A fitted model's guesses for materials that may not exist (not first-principles results):

[ML-hybrid DFT (HSE06)] TeSe3O9 (#9): electronic permittivity = 3.61
[ML-HSE06, on the structure from r2SCAN+U] tavorite vanadium fluorophosphate: electronic permittivity = 3.82
[ML-hybrid DFT (HSE06)] Pt2SnO6 (#58): electronic permittivity = 6.36
[ML-r2SCAN+U and HSE06] K3NaY4O8 (#14): electronic permittivity = 3.20
[ML-hybrid DFT (HSE06)] CaAg(CO3)2 (#15): electronic permittivity = 4.59
[ML-hybrid DFT (HSE06)] Li2MgThS4 (I-42m): electronic permittivity = 5.09
[ML-DFT (r2SCAN)] Ba2Ca6MgS9 (#11): electronic permittivity = 4.67
[ML-hybrid DFT (HSE06)] rubidium ferrate(VI) (#62): electronic permittivity = 2.79